Estimates from a network trained on simulations for real and hypothetical materials.

RbNa6UAuO7 (space group C2/c) by ML-r2SCAN → E_form -1.98 eV atom⁻¹
NiAuSe2 (space group R-3m) by ML-r2SCAN → E_form -0.23 eV atom⁻¹
ZnCu2SiSnF14 (space group Fm-3m) by ML-r2SCAN → E_form -2.55 eV atom⁻¹
AmSbO4 (space group I41/a) by ML-r2SCAN → E_form -2.28 eV atom⁻¹
Na2Mg3F8 (space group C2/m) by ML-r2SCAN+rVV10 → E_form -3.56 eV atom⁻¹
Bi2CdO6 (space group P321) by ML-r2SCAN+U → E_form -1.05 eV atom⁻¹
Cs6Ca2Ti3GeTe13 (space group Ama2) by ML-r2SCAN+rVV10 → E_form -1.16 eV atom⁻¹
BaSb4N5 (space group I4/m) by ML-r2SCAN → E_form 0.04 eV atom⁻¹
K2Cu3O4 (space group C2/m) by ML-r2SCAN+U → E_form -1.04 eV atom⁻¹
CdSnAs (space group P-3m1) by ML-r2SCAN+rVV10 → E_form -0.03 eV atom⁻¹
Sc2Hf3NbN6 (space group C2/m) by ML-r2SCAN → E_form -1.93 eV atom⁻¹
RhAgTlGe (space group P4mm) by ML-r2SCAN+rVV10 → E_form -0.12 eV atom⁻¹
Sr3RuO6 (space group P21/c) by ML-r2SCAN+rVV10 → E_form -2.38 eV atom⁻¹
ScMoO4 (space group Cmmm) by ML-r2SCAN+U → E_form -2.80 eV atom⁻¹
SrScMn2Al8Ga2 (space group P3m1) by ML-r2SCAN → E_form -0.29 eV atom⁻¹
Hf6RhAs2 (space group P-62m) by ML-r2SCAN → E_form -0.80 eV atom⁻¹